Calculated results with some random noise added

formula	space group	case	functional	migration energy (along [0 0 1]) [eV]
TiO2	P42/mnm	Mg_int in the +2 charge state, rutile	approximate HSE06	0.3